Crystal & Symmetry & Method & Predicted band gap [eV] \\
\hline
Sr2CoAl & R3m & ML-r²SCAN+rVV10 & 0.00 \\